| formula | symmetry | theory | rigidity modulus [GPa] |
|---|---|---|---|
| K4Ag12Mo3WO20 | R-3m | ML-r²SCAN | 13 |
| AgScS2 | P6_3mc | ML-r²SCAN+rVV10 | 20 |